1. crystalline Mo3Pd gate on amorphous SiO2: ML-DFT (r2SCAN) (remark: a learned potential made the glass; this method failed a lab check) effective work function 4.3 eV
2. cubic CPd2Sc6 (331) in No. 225: ML-DFT (r2SCAN) work function 3.3 eV
3. a-Bi0.81Al0.19O0.95N0.37: ML-r2SCAN with HSE06's shift (remark: a learned potential made the glass; this method failed a lab check) estimated Tauc gap 2.5 eV
4. orthorhombic Co7Se4 (001) in No. 18: an ML model of the study of adsorption in HSE06+D4 (starting from r2SCAN+rVV10's structures) adsorption energy of S by HSE06+D4 -0.2 eV
5. tetragonal CFe3W (001) in No. 123: ML-DFT (r2SCAN) work function 4.5 eV
6. Zr3TeS5 in P31m: ML-DFT (r2SCAN) electronic permittivity by r2SCAN 9
7. a-Al0.62Si0.26Hf0.12O0.66N0.69: ML-r2SCAN with HSE06's shift (remark: a learned potential made the glass; this method failed a lab check) estimated Tauc gap 4.3 eV
8. K2Zr(C2O4)3·2H2O in C2/c: ML-r2SCAN+rVV10 energy of formation -1.6 eV/atom
9. triclinic Al4O15Sr6Tm2 in No. 2: ML-r2SCAN, quasi-harmonic to first order mean linear thermal expansion at 300 K by r2SCAN 9 10⁻⁶/K
10. amorphous Nb59S25Te16: ML-r2SCAN+rVV10 (remark: a learned potential made the glass) formation energy -0.5 eV/atom
11. β-Al0.75In0.5Ga0.75O3/β-Al1.5In0.5O3 heterojunction on a (−201) β-Al0.5Ga1.5O3 substrate: an ML model of a dielectric-dependent hybrid + spin-orbit coupling (remark: this method failed a lab check) hole barrier from the first layer into the second 0.4 eV
12. monoclinic BiK3S6Y2 in No. 12: ML-r2SCAN+rVV10 shear modulus 30 GPa
13. amorphous Ta40Si33Y27 oxynitride with 6% N: an ML model of a learned potential density 5.4 g/cm³
14. BeFeGeO4 in P4/mnc: ML-r2SCAN+U hole mass 18 m_e
15. C10H10LiF6Se4PS in P21212: ML-r2SCAN+rVV10 mean electron mass 4 m_e
16. tetragonal GaTa3Te24Ti8 in No. 99: ML-r2SCAN+rVV10 estimated band gap 0.0 eV